We used a machine-learned model to estimate what the named method would give for every value below; these are not calculations or measurements. Some random noise has been added.

ML-predicted r2SCAN+rVV10 | the Mg(0001)/rock salt-type NbC(001) boundary decorated with an amount of F equivalent to 1/4 ML (remark: this method has passed no lab check, and failed one on pairs that react) | separation energy per unit area (after relaxation, impurity kept on the side that minimizes the energy) | 1.5 J/m2
For the film-substrate work of separation (including relaxation, with the impurity remaining on the surface where it is more stable) of Ag(111) deposited over 7.3e14 H atoms per square centimetre on Al2O3(0001) (corundum structure) (remark: not checked against measurements), ML-predicted r2SCAN yields 0.1 J/m².
The entry for a layer of Ag(111) on a substrate of Ti-ended 211 MAX-type Ti2AlC(0001) with S at 0.56 monolayer coverage sandwiched between them (remark: this method has passed no lab check, and failed one on pairs that react) records the ML-predicted r2SCAN+rVV10 work of separation as 0.96 J/m².
Method: ML-predicted r2SCAN; property: film-substrate work of separation (including relaxation, with the impurity remaining on the surface where it is more stable); structure: the Cr(110)/Ta-ended TaN(0001) (tungsten carbide structure) junction incorporating B at a coverage of 0.17 ML (remark: not checked against measurements); value: 6.5 J/m2.
Result for the interface between Cu(001) and CrB-type TaB(111) containing C at 3/4 monolayer coverage (remark: not checked against measurements), ML-predicted r2SCAN level, relaxed separation work: about 1.64 J/m2.
For the NiAl(110)-on-WSi-ended W5Si3(110) (W5Si3 structure) interface carrying B at 6.0 atoms per nm² (remark: this method has passed no lab check, and failed one on pairs that react), the relaxed work of adhesion expected from ML-predicted r2SCAN+rVV10 is about 3.6 J/m².
ML-predicted r2SCAN predicts the work of separation for baddeleyite-type HfO2(001) coated with Ta(110), with 5.1 S atoms per square nanometre at the boundary (remark: not checked against measurements) to be 0.6 J/m².
For the Cu(111)/pseudobrookite-type Ta3N5(011) junction incorporating 0.83 ML of C (remark: this method failed its lab check), the relaxed work of adhesion expected from ML-predicted r2SCAN+rVV10 is 0.9 J/m2.
The ML-predicted r2SCAN+rVV10 number for the film-substrate work of separation (including relaxation, with the impurity remaining on the surface where it is more stable) of Ti(0001) in contact with rock salt-type ScN(001) across an interface containing F at a dose of 6.0e14 cm^-2 (remark: this method failed its lab check) is about 1.64 J/m2.
The value we adopt for the ML-predicted r2SCAN relaxed work of separation of W(110) on rock salt-type ZrC(110) with 14.4 atoms/nm² of F where the two meet (remark: not checked against measurements) is about 1.1 J/m2.
Based on ML-predicted r2SCAN, the relaxed work of separation (impurity left on the energetically preferred surface) for W(110) on andalusite-type Al2SiO5(001) with 11.4 H atoms per square nanometre between them (remark: not checked against measurements) is estimated at about 0.6 J/m2.
For In(101) on rock salt-type LiF(110) with Si at a dose of 3.7e14 cm^-2 between them (remark: not checked against measurements), we find the ML-predicted r2SCAN relaxed separation work to be 0.5 J/m2.
Using ML-predicted r2SCAN, we find that the interfacial work of separation for Au(111) deposited over an amount of F equivalent to 0.86 ML on VSi2(0001) (C40 structure) (remark: not checked against measurements) is 0.0 J/m².
